AlC2N4Nb (Pbcn) by ML-r2SCAN → phonon zero-point energy EZP 106 meV per atom
Li2PtSn2 (Pmc21) by ML-r2SCAN → visible transmittance T_vis at a film thickness of 10 nm 30.9 %